# Predictions of a model fitted to DFT (not calculations)

ML-r²SCAN+rVV10 gives Al4In8Sb9As3 (C2) a mean lattice thermal conductivity with one isotope of each element at 300 K by the Boltzmann equation in r2SCAN of 8.3 W/(m K).
ML-r²SCAN predicts that Ca3ZnSe4 (P-43m, No. 215) has a mean lattice thermal conductivity with one isotope of each element at 300 K by the Boltzmann equation in r2SCAN of 3.3 W/(m K).
ML-r²SCAN predicts that Ba2CaAs2 (Cmcm) (at 300 K) has an isotopically pure lattice thermal conductivity of 1.01 W/(m K).
ML-r²SCAN predicts that Y2ZrSe5 (Pnma) (at 300 K) has an isotopically pure lattice thermal conductivity of 2.13 W/(m K).
ML-r²SCAN+rVV10 predicts that C15H13AgN8O3 (P-1) has a mean lattice thermal conductivity with one isotope of each element at 300 K by the Boltzmann equation in r2SCAN of 1.19 W/(m K).
ML-r²SCAN predicts that HP2 (P21/c) (at 300 K) has an isotopically pure lattice thermal conductivity of 4.0 W/(m K).
ML-r²SCAN gives ordered Sr1.5Ca1.5BeO4 (C2/c, No. 15) a mean lattice thermal conductivity with one isotope of each element at 300 K by the Boltzmann equation in r2SCAN of 2.89 W/(m K).
ML-r²SCAN+rVV10 predicts that P2O5 (Pnma) (at 300 K) has an isotopically pure lattice thermal conductivity of 8.6 W/(m K).